Machine-learning estimates, not calculations

{"formula": "monoclinic hafnium(IV) oxide", "sg": "P2_1/c, no. 14", "case": "defect pair of a Hf vacancy defect and Hf-site La", "xc": "ML-hybrid DFT (HSE06)", "remark": "shallow levels aren't counted", "(-/3-) level relative to the valence band maximum [eV]": 2.14}
{"formula": "zinc-blende gallium monoarsenide", "case": "defect pair of a F interstitial and Ga-site Cu", "xc": "estimated hybrid DFT (HSE06)", "remark": "shallow levels aren't counted", "(2-/3-) level relative to the valence band maximum [eV]": 1.02}
{"formula": "hafnon (hafnium(IV) silicate)", "case": "defect pair of Hf-site La and Hf-site Al", "xc": "ML-hybrid DFT (HSE06)", "pairing energy for (Al_Hf–La_Hf)^{-} from Al_Hf^{0} + La_Hf^{-} (energy released on pairing) [eV]": 0.46}
{"formula": "SnO (tin(II) oxide)", "sg": "P4/nmm, no. 129", "case": "Fe hopping between interstitial positions, tetragonal, neutral charge state", "xc": "estimated DFT (r2SCAN)", "migration barrier [eV]": 0.62}
{"formula": "SiC (carborundum)", "sg": "F-43m, no. 216", "case": "Nb hopping between interstitial positions, 3C, 4+ charge state", "xc": "ML-predicted hybrid DFT (HSE06)", "migration barrier [eV]": 2.73}
{"formula": "germanium-I", "case": "defect pair of a Zn substitutional and a Mg substitutional", "xc": "estimated hybrid DFT (HSE06)", "pairing energy for (Mg_Ge–Zn_Ge)^{-} from Mg_Ge^{2-} + Zn_Ge^{2-} + 3 h⁺ (energy released on pairing) [eV]": -0.1}
{"formula": "Si (elemental silicon)", "sg": "Fd-3m, no. 227", "case": "diffusion of the Ta_Si-Vac_Si complex, diamond-cubic, 2+ charge state", "xc": "ML-predicted DFT (r2SCAN)", "migration barrier [eV]": 2.21}
{"formula": "monoclinic gallium sesquioxide", "case": "defect pair of Ga-site Hf and O-site Br", "xc": "ML-estimated hybrid DFT (HSE06)", "pairing energy for neutral pair from neutral constituents (energy released on pairing) [eV]": -0.82}
{"formula": "NiSi2 (nickel disilicide)", "sg": "Fm-3m, no. 225", "case": "diffusion of the Ag_Ni-Vac_Ni complex, fluorite-type", "xc": "ML-DFT (r2SCAN)", "migration barrier [eV]": 3.39}
{"formula": "2H-MoS2", "sg": "P63/mmc", "case": "O on S's site next to interstitial Mn", "xc": "ML-estimated hybrid DFT (HSE06)", "remark": "shallow levels aren't counted", "(2+/+) level relative to the valence band maximum [eV]": 0.8}
{"formula": "HfZrO4", "sg": "Pc", "case": "vacancy of Zr next to a vacancy of Zr, an ordered alloy", "xc": "ML-hybrid DFT (HSE06)", "remark": "shallow levels aren't counted", "(3-/4-) level relative to the valence band maximum [eV]": 2.08}
{"formula": "ZrO2", "sg": "P21/c", "case": "Lu migration by the vacancy mechanism, monoclinic, on Zr's site, paired with a vacancy of Zr, charge -5", "xc": "surrogate DFT (r2SCAN)", "migration barrier [eV]": 2.59}